Estimates, from a fitted model

Each compound, then its ML-estimated bandgap [electron volts]
CaAl₂(KO₄)₃, 5.21
Ba3LaNb3O10.8Se1.2, 2.42
CdPt3O4, 0.62
CuTi₁.₃Fe₀.₇S₄, 0.38
Ca₈Al₂IrO₁₄, 1.53
Ca0.6Mg0.97Ga1.38O4, 4.91
DyBe₃As₃, 0.49
Sr0.09Ba1.91MoO3F4, 3.74
MnSb₀.₉₇Bi₀.₀₃Se₃, 0.88
Sb₁.₉₇Ni₀.₀₃S₃, 1.65
Ni₀.₅Mg₀.₅In₂O₄, 2.86
LaSbTe₃, 0.35
K₄DyIn₃Pd₂Se₁₀, 1.73
KCu₃TiSe₄, 1.77
La₂CdSe₄, 1.92
Si₀.₉₈Ge₀.₀₂S₂, 3.67